Learned estimates of DFT results for possibly hypothetical materials:

[ML-DFT-r2SCAN] HfSr₃O₅ (space group Fm3̄m): electronic contribution to the dielectric constant = 3.51
[ML-DFT-HSE06] C₁₅H₈N₂OS (space group P2₁): electronic contribution to the dielectric constant = 3.43
[ML-HSE06, on the structure from r2SCAN+U] ZrBaGe₃O₉ (space group P6̄c2): optical dielectric constant ε_∞ calculated with HSE06 = 2.98
[ML-DFT-HSE06] Hf₂Se₃O₃ (space group Pm): electronic contribution to the dielectric constant = 6.54
[ML-r2SCAN+U and HSE06] MnFeCrO4 (space group Imma): electronic contribution to the dielectric constant = 4.81
[ML-DFT-HSE06] Mn₂Ca₂BI₂N₃ (space group Pmmn): electronic contribution to the dielectric constant = 4.42
[ML-r2SCANh] SrK₂Si₂O₆ (space group C2/m): electronic contribution to the dielectric constant = 2.49
[ML-DFT-r2SCAN] CuC6N4H6 (space group P21/c): electronic dielectric permittivity ε_el (r2SCAN meta-GGA) = 2.99
[ML-DFT-r2SCAN] In₉Cd₁₄Li₇Te₃₃ (space group P3̄): electronic dielectric permittivity ε_el (r2SCAN meta-GGA) = 7.70
[ML-DFT-r2SCAN] Ta₂Zn₂O₇ (space group Fd3̄m): electronic dielectric permittivity ε_el (r2SCAN meta-GGA) = 5.12
[ML-DFT-r2SCAN] CrScS₂F₂ (space group Fmm2): electronic contribution to the dielectric constant = 6.71
[ML-r2SCAN+U and HSE06] FeSbMoO7 (space group P-1): electronic contribution to the dielectric constant = 4.07
[ML-r2SCAN+U and HSE06] NbP₄O₁₂ (space group I4/m): electronic contribution to the dielectric constant = 2.72
[ML-DFT-r2SCAN] Li₂B₂Se₅ (space group C2/c): electronic contribution to the dielectric constant = 6.42
[ML-HSE06, on the structure from r2SCAN+U] TlCr(SeO4)2 (space group C2/m): electronic contribution to the dielectric constant = 3.17
[ML-DFT-r2SCAN] YMg4ScSi3O13 (space group P3m1): electronic contribution to the dielectric constant = 3.08